Estimates from a network trained on simulations for possibly hypothetical materials:

When Ba2CoTeO6 (space group P-1) is calculated with ML-r2SCAN+U and HSE06, the optical permittivity ε_opt is 3.98.
We ran ML-r2SCAN+rVV10 on BrZn₄Ga₅Se₁₂ (space group P1) and found that its ΔE_f is -0.71 eV atom⁻¹.